Calculated results with some random noise added

approximate DFT-HSE06 run on AlN, V_{N}–Ga_{Al} center (remark: at or just beyond a band edge in HSE06) finished: transition level above valence band (-2/-3) = 5.99 eV
approximate DFT-HSE06 run on ZnGaInO4 in No. 10, H_{i}–W_{In} center, compositionally ordered alloy finished: binding energy (positive if they attract) (between neutral defects) = -0.54 eV
approximate DFT-HSE06 run on cubic BAs in F-43m, Si on B's site next to Si on B's site finished: binding energy (positive if they attract) (Si_B(+1) + Si_B(+1) → Si_B–Si_B(+2)) = 0.23 eV
approximate DFT-r2SCAN run on GaP, potassium interstitial migration, charge state +1 finished: migration barrier (in all three dimensions) = 1.07 eV
approximate DFT-HSE06 run on HfO2 in No. 29, Sr_{Hf}–N_{O} center finished: transition level above valence band (-1/-2) = 2.76 eV
approximate DFT-HSE06 run on 4H-SiC in P63mc, Si on C's site next to a vacancy of C (remark: Si_C–v_C(-2) can rearrange into a lower defect; Si_C–v_C can rearrange into a lower defect) finished: binding energy (positive if they attract) (Si_C(0) + v_C(-2) → Si_C–v_C(-2)) = 1.38 eV
approximate DFT-HSE06 run on baddeleyite (ZrO2), Mg_{Zr}–C_{O} center finished: transition level above valence band (+2/0) = 4.01 eV
approximate DFT-HSE06 run on alpha-quartz SiO2, F_{i}–C_{O} center (remark: C_O–F_i can rearrange into a lower defect; F_i can rearrange into a lower defect) finished: binding energy (positive if they attract) (C_O(+2) + F_i(-1) → C_O–F_i(+1)) = 4.99 eV
approximate DFT-HSE06 run on tetragonal SnO, oxygen-vacancy-assisted migration of oxygen-site carbon, charge state 0 finished: migration barrier (within the (0 0 1) plane) = 0.85 eV
approximate DFT-HSE06 run on GaAs, H_{i}–Mg_{Ga} center finished: binding energy (positive if they attract) (between neutral defects) = 1.48 eV
approximate DFT-HSE06 run on beta-Ga2O3, Zn_{Ga}–Sn_{Ga} center finished: binding energy (positive if they attract) (between neutral defects) = 3.9 eV
approximate DFT-r2SCAN run on ZnO, oxygen-vacancy-assisted migration of oxygen-site fluorine, charge state +3 (remark: The guest and the vacancy have formal charges of one sign, so they may repel, and be kept together only by the definition; The lowest form's or the saddle's largest moves, in the smaller cell and then in HSE06, add up to over 0.8 Å, so HSE06's value is less sure) finished: migration barrier (within the (0 0 1) plane) = 1.1 eV
approximate DFT-HSE06 run on 2H-MoS2 in No. 194, Cl_{S}–Cl_{S} center (remark: Cl_S–Cl_S(+2) has its parts in two layers) finished: binding energy (positive if they attract) (Fermi level at the valence band's top) = -0.19 eV
approximate DFT-HSE06 run on tetragonal rutile SnO2, N_{O}–Ga_{Sn} center (remark: Ga_Sn–N_O(+3) has rearranged away from the named sites) finished: transition level above valence band (+3/-1) = 1.39 eV
approximate DFT-HSE06 run on α-Al2O3, Zn_{Al}–N_{O} center finished: binding energy (positive if they attract) (N_O(+1) + Zn_Al(-1) → N_O–Zn_Al(0)) = 0.93 eV
approximate DFT-r2SCAN run on hexagonal BN, vanadium interstitial migration, charge state +2, unpaired electrons: 3 finished: migration barrier (within the (0 0 1) plane) = 1.63 eV
approximate DFT-HSE06 run on ordered Hf0.5Zr0.5O2 in No. 7, Sc_{Hf}–Mg_{Hf} center, compositionally ordered alloy finished: binding energy (positive if they attract) (Mg_Hf(-2) + Sc_Hf(-1) → Mg_Hf–Sc_Hf(-3)) = -0.14 eV
approximate DFT-HSE06 run on Si2N2O in No. 36, V_{Si} center (remark: the host may rearrange around v_Si(-2); v_Si(-3) may not be converged; v_Si can rearrange into a lower defect) finished: transition level above valence band (-2/-3) = 4.32 eV
approximate DFT-r2SCAN run on wurtzite BeO, silver interstitial migration, charge state 0, unpaired electrons: 1 finished: migration barrier (within the (0 0 1) plane) = 1.69 eV
approximate DFT-HSE06 run on GaN, H_{i}–Sn_{Ga} center finished: binding energy (positive if they attract) (Sn_Ga(+1) + H_i(+1) → Sn_Ga–H_i(+2)) = -0.68 eV
approximate DFT-HSE06 run on bixbyite In2O3, V_{O}–Mg_{In} center finished: transition level above valence band (+2/+1) = 0.43 eV
approximate DFT-HSE06 run on HfSiO4 in No. 141, V_{Hf}–Si_{Hf} center (remark: Si_Hf–v_Hf(-4) may not be converged) finished: transition level above valence band (-2/-4) = 1.68 eV
approximate DFT-HSE06 run on cubic diamond (C), H_{i}–H_{i} center finished: binding energy (positive if they attract) (Fermi level at the conduction band's bottom) = -0.21 eV
approximate DFT-HSE06 run on rhombohedral perovskite AlLaO3, Si_{Al}–Si_{Al} center finished: binding energy (positive if they attract) (between neutral defects) = -0.25 eV
approximate DFT-HSE06 run on ZrSiO4 in I41/amd, N migration by the interstitial mechanism, zircon-type, charge +3 finished: migration barrier (in all three dimensions) = 3.17 eV
approximate DFT-HSE06 run on bixbyite Sc2O3, scandium-vacancy-assisted migration of scandium-site lanthanum, charge state -3 finished: migration barrier (in all three dimensions) = 2.91 eV
approximate DFT-HSE06 run on rutile GeO2, V_{O}–As_{Ge} center finished: binding energy (positive if they attract) (between neutral defects) = 1.61 eV
approximate DFT-HSE06 run on bixbyite Y2O3, Si_{Y}–N_{O} center finished: transition level above valence band (+1/0) = 2.89 eV
approximate DFT-HSE06 run on Si, Bi_{Si}–Au_{Si} center finished: binding energy (positive if they attract) (between neutral defects) = 1.2 eV
approximate DFT-HSE06 run on GaSb, Zn_{Ga}–Ga_{Sb} center (remark: Ga_Sb(0) may not be converged) finished: binding energy (positive if they attract) (between neutral defects) = -0.09 eV
approximate DFT-r2SCAN run on zincblende ZnS, cobalt interstitial migration, charge state +1, unpaired electrons: 2 finished: migration barrier (in all three dimensions) = 0.55 eV
approximate DFT-HSE06 run on Cu2O in Pn-3m, N on O's site next to N on O's site finished: binding energy (positive if they attract) (between neutral defects) = -0.5 eV